# ML estimates

MgIrO3(100) surface [Pnma, No. 62]
functional: ML-r2SCAN
adsorption energy of CO by r2SCAN: -2.10 eV

B3Ga(301) surface [P4/mbm, No. 127]
functional: an ML model of the study of adsorption in HSE06+D4 (starting from r2SCAN's structures)
adsorption energy of O by HSE06+D4: -1.48 eV

LiLuTeS(11-20) surface [R3m, No. 160]
functional: ML-RPBE
adsorption energy of H by RPBE: 0.96 eV

Li6Ti2N(0001) surface [P-3m1, No. 164]
functional: ML-RPBE
adsorption energy of OH by RPBE: -1.89 eV

TaB [Fm-3m], (110) surface
functional: ML-r2SCAN
adsorption energy of NH3 by r2SCAN: -1.43 eV

LaY5Au6(201) surface [Cmmm, No. 65]
functional: ML-RPBE
adsorption energy of N by RPBE: -0.96 eV

YPd4As2(11-26) surface [R3m, No. 160]
functional: an ML model of the study of adsorption in HSE06 (starting from r2SCAN+rVV10's structures)
adsorption energy of H by HSE06: -0.44 eV

Mg2V2Co(110) surface [I4/mmm, No. 139]
functional: an ML model of the study of adsorption in HSE06 (starting from r2SCAN's structures)
adsorption energy of N by HSE06: -2.10 eV

Y2GeSe(110) surface [P4/mmm, No. 123]
functional: an ML model of the study of adsorption in HSE06 (starting from r2SCAN's structures)
adsorption energy of H by HSE06: -0.06 eV

CoNiAs(21-30) surface [P-62m, No. 189]
functional: ML-r2SCAN
adsorption energy of O by r2SCAN: -0.07 eV

Er16AsS15(111) surface [Amm2, No. 38]
functional: an ML model of the study of adsorption in HSE06 (starting from r2SCAN's structures)
adsorption energy of H by HSE06: -0.87 eV

BaCu2GeS4(11-22) surface [P3121, No. 152]
functional: an ML model of the study of adsorption in HSE06 (starting from r2SCAN+rVV10's structures)
adsorption energy of H by HSE06: -0.83 eV